These calculated values have been blurred a little, so none is exact

Calculations on the complex formed by Ti substituting for Hf and Mg substituting for Hf in monoclinic HfO2 (space group No. 14) with approximate HSE06 hybrid DFT yield a pairing energy (positive = bound) for neutral defects of 0.88 eV.